Compound; Space group; Functional; K/μ
AuCu8Co2; C2/m, monoclinic; ML-DFT (r2SCAN); 2.88
Sc2Mg2Se5; C2/m, monoclinic; ML-r2SCAN+rVV10; 1.59
ScCsTe4; P4/nbm, tetragonal; ML-r2SCAN+rVV10; 1.65
PdPt5; P4/mmm; ML-DFT (r2SCAN); 4.47
W3S8; R-3, rhombohedral; ML-DFT (r2SCAN); 1.52
CrCuTe4; P2/m, monoclinic; ML-r2SCAN+rVV10; 1.64
Mo3Ta2; R-3m, rhombohedral; ML-DFT (r2SCAN); 2.41
Mg3Sc10Al; P4/n; ML-DFT (r2SCAN); 1.71
Y6TaO12; R-3; ML-DFT (r2SCAN); 2.15
SnGeTe3; C2/m, monoclinic; ML-r2SCAN+rVV10; 2.10
Nd2MgS2O14Te2; P-1, triclinic; ML-DFT (r2SCAN); 1.61
ordered Cs0.5Rb0.5Bi; P21/c, monoclinic; ML-DFT (r2SCAN); 2.25